A machine-learned model estimated all of the following values to approximate the stated functional; they are not calculations or measurements. Some random noise has been added.

Property: relaxed work of separation (cost per unit area of detaching the film, with the impurity on the more favourable face); system: the Nb(110)/Ti2N(111) (anti-rutile structure) interface with B at 0.19 monolayer coverage (remark: this method has passed no lab check, and failed one on pairs that react); ML-predicted r2SCAN+rVV10 value: 3.8 J/m2.
Entry for the Rh(001)/Ga2O3(11-20) (corundum structure) boundary decorated with N impurities at 1.2e15 cm⁻² (remark: this method failed a lab check: a work of adhesion's change between two substrates): ML-predicted r2SCAN+rVV10 relaxed work of adhesion = about 0.78 J/m2.
In the case of anti-rutile-type Ti2N(110) coated with NiAl(110), with F impurities at 7.9e14 cm⁻² at the boundary (remark: this method has passed no lab check, and failed one on pairs that react), the relaxed adhesion energy (work per area to split the interface, minimized over which surface keeps the impurity) from ML-predicted r2SCAN+rVV10 is 0.6 J/m2.
Going by ML-predicted r2SCAN+rVV10, the relaxed work of separation (cost per unit area of detaching the film, with the impurity on the more favourable face) for an interface holding 0.60 ML of B between Cu(111) and ZrO2-ended BaZrO3(001) (cubic perovskite structure) (remark: this method failed a lab check: a work of adhesion's change between two substrates) should be 1.5 J/m2.
Here the film-substrate work of separation (including relaxation, with the impurity remaining on the surface where it is more stable) for the W(110)/Ta-ended TaN(10-12) (tungsten carbide structure) interface with 9.4 atoms of N per square nanometre (remark: not checked against measurements) is given by ML-predicted r2SCAN as 3.65 J/m².
Question: For the In(101)-on-polar orthorhombic hafnia-type ZrO2(210) interface carrying C at a coverage of 0.67 ML (remark: not checked against measurements), what is the interfacial work of separation (both surfaces relaxed, impurity retained by the one that binds it more strongly) in ML-predicted r2SCAN? Answer: about 0.3 J/m2.
Question: For the Re(0001)-on-rock salt-type NbN(001) interface carrying Al at an areal density of 7.2 nm^-2 (remark: not checked against measurements), what is the work of separation (relaxed separated slabs minus the joined interface, per unit area, with the impurity on its preferred side) in ML-predicted r2SCAN? Answer: 1.8 J/m².
The ML-predicted r2SCAN+rVV10 prediction for the relaxed work of separation (cost per unit area of detaching the film, with the impurity on the more favourable face) of the Rh(111)/O-ended PtCoO2(0001) (delafossite structure) interface after the addition of 1.0e15 N atoms per square centimetre (remark: this method has passed no lab check, and failed one on pairs that react) is about 0.8 J/m².
Question: For the interface between Pt(001) and La2SiO5(100) (X1 oxyorthosilicate structure) containing 9.5 Cl atoms per square nanometre (remark: not checked against measurements), what is the work of separation (relaxed, with the impurity staying on whichever surface gives the lower energy) in ML-predicted r2SCAN? Answer: 0.5 J/m2.
ML-predicted r2SCAN+rVV10 | the NiAl(110)/WSi2(001) (molybdenum disilicide structure) boundary decorated with 7.3 atoms of S per square nanometre (remark: this method has passed no lab check, and failed one on pairs that react) | film-substrate work of separation (including relaxation, with the impurity remaining on the surface where it is more stable) | about 1.13 J/m²
The ML-predicted r2SCAN value of the relaxed separation energy per unit area for the Pb(111)/rutile-type MgF2(110) interface with a sheet density of 3.8e14 Mn atoms per cm² (remark: not checked against measurements) is 0.2 J/m².
The ML-predicted r2SCAN+rVV10 data give the work of separation after relaxation for Pd(001) deposited over 6.3 atoms/nm² of Ti on BaO-ended cubic perovskite-type BaTiO3(001) (remark: this method failed a lab check: a work of adhesion's change between two substrates) as 1.34 J/m2.
ML-predicted r2SCAN relaxed interfacial work of separation for Ni(111) on Al2O3(11-20) (corundum structure) with 8.4 atoms/nm² of H where the two meet (remark: not checked against measurements): 0.41 J/m2.
The relaxed work of separation obtained with ML-predicted r2SCAN+rVV10 for Au(111) in contact with baryte-type BaSO4(100) across an interface containing 1.2e15 B atoms per square centimetre (remark: this method failed a lab check: a work of adhesion's change between two substrates) is 0.64 J/m².
For the Ir(111)/Pt-ended delafossite-type PtCoO2(0001) boundary decorated with S impurities at 2.1e14 cm⁻² (remark: this method has passed no lab check, and failed one on pairs that react), the relaxed work of separation at the ML-predicted r2SCAN+rVV10 level of theory is 4.06 J/m².
The ML-predicted r2SCAN+rVV10 data give the work of separation (relaxed, with the impurity staying on whichever surface gives the lower energy) for the Pt3Sn(111)/O-ended PdCoO2(0001) (delafossite structure) boundary decorated with 12.3 atoms of F per square nanometre (remark: this method has passed no lab check, and failed one on pairs that react) as 0.32 J/m².
